## film of Zr(0001) on ZrO2(111) (baddeleyite structure)
ML-r2SCAN+rVV10 with HSE06 band edges results
Ec − EF at the interface: 0.90 eV